These calculated values have been blurred a little, so none is exact.

For Hf on the Si site neighboring N on the O site (Hf_Si–N_O) in alpha-quartz SiO₂ (remark: the host may rearrange around Hf_Si–N_O(+4); Hf_Si–N_O(+4) may not be converged; Hf_Si–N_O(+3) may not be converged), the (3+/4+) level relative to the valence band maximum at the approximate hybrid DFT (HSE06) level of theory is about -0.55 eV.
Using approximate hybrid DFT (HSE06), we find that the (0/2+) level relative to the valence band maximum for Ge on the La site neighboring H at an interstitial site (Ge_La–Hᵢ) in hexagonal La₂O₃ (remark: the host may rearrange around Ge_La–H_i(0)) is 3.0 eV.
Approximate hybrid DFT (HSE06) puts the (+/2+) level relative to the valence band maximum for Ga on the Hf site neighboring Si on the Hf site (Ga_Hf–Si_Hf) in HfZrO₄ (Pc, monoclinic, an ordered alloy) (remark: the host may rearrange around Ga_Hf–Si_Hf(+1); the host may rearrange around Ga_Hf–Si_Hf(+2)) at -0.09 eV.
The short answer is that the approximate hybrid DFT (HSE06) (0/+) level relative to the valence band maximum for Sr on the La site neighboring Y on the La site (Sr_La–Y_La) in hexagonal La₂O₃ (P3̄m1, trigonal) (remark: the host may rearrange around Sr_La–Y_La(+1)) is about 0.40 eV.
Note on C on the Si site neighboring F at an interstitial site (C_Si–Fᵢ) in quartz (SiO₂) (P3₂21, trigonal) (remark: C_Si–F_i(0) can rearrange into a lower defect; C_Si–F_i can rearrange into a lower defect): (2−/0) level relative to the valence band maximum with approximate hybrid DFT (HSE06) is about 5.55 eV.
The (4+/5+) level relative to the valence band maximum for N on O's site next to Si on Al's site in rhombohedral LaAlO3 (R-3c) (remark: N_O–Si_Al(+5) may not be converged), according to approximate PBE0, is 0.31 eV.
For reference, the approximate DFT (r2SCAN) (+/3+) level relative to the valence band maximum for As on N's site next to a vacancy of N in wurtzite GaN (P63mc) is about 0.4 eV.
Property: (0/+) level relative to the valence band maximum; system: B on the Al site neighboring Li on the Al site (B_Al–Li_Al) in 2H-AlN (remark: the host may rearrange around B_Al–Li_Al(+1)); approximate DFT (r2SCAN) value: 0.16 eV.
This section concerns Zr on Hf's site next to interstitial Li in monoclinic HfO2 (P21/c) (remark: some electrons of Zr_Hf–Li_i(0) may be the host's own; some electrons of Zr_Hf–Li_i(-1) may be the host's own), whose acceptor ionization energy (−/0) in approximate PBE0 is 5.32 eV.
[approximate hybrid DFT (HSE06)] The (2−/0) level relative to the valence band maximum for F on the O site neighboring Mg on the Al site (F_O–Mg_Al) in theta-Al₂O₃ is about 6.25 eV.
Note that the approximate hybrid DFT (HSE06) (2+/3+) level relative to the valence band maximum for Ca on the Al site neighboring an Al vacancy (Ca_Al–V_Al) in α-Al₂O₃ (R3̄c, rhombohedral) (remark: Ca_Al–v_Al(+3) can rearrange into a lower defect; the host may rearrange around Ca_Al–v_Al(+3); Ca_Al–v_Al(+2) can rearrange into a lower defect; the host may rearrange around Ca_Al–v_Al(+2); Ca_Al–v_Al can rearrange into a lower defect) is about 0.16 eV.
The approximate DFT (r2SCAN) functional places the (5+/7+) level relative to the valence band maximum for C on O's site next to interstitial Li in monoclinic HfO2 (P21/c) (remark: the host may rearrange around C_O–Li_i(+7); C_O–Li_i(+7) may not be converged; C_O–Li_i(+5) may not be converged) at 1.53 eV.
The approximate DFT (r2SCAN) prediction for the (0/2+) level relative to the valence band maximum of C on the O site neighboring Hf on the In site (C_O–Hf_In) in bixbyite In₂O₃ (remark: C_O–Hf_In(+2) has rearranged away from the named sites) is about 1.7 eV.
Checked the approximate hybrid DFT (HSE06) (3−/2−) level relative to the valence band maximum for C on the O site neighboring Ti on the Zr site (C_O–Ti_Zr) in m-ZrO₂ (remark: some electrons of C_O–Ti_Zr(-3) may be the host's own) and got 4.51 eV.
Result for Ba on the Hf site neighboring W on the Hf site (Ba_Hf–W_Hf) in m-HfO₂, approximate PBE0 level, (2−/−) level relative to the valence band maximum: about 4.42 eV.
Modelling F on the O site neighboring H at an interstitial site (F_O–Hᵢ) in C-type Y₂O₃ with approximate PBE0, one finds that the (0/2+) level relative to the valence band maximum is 3.5 eV.
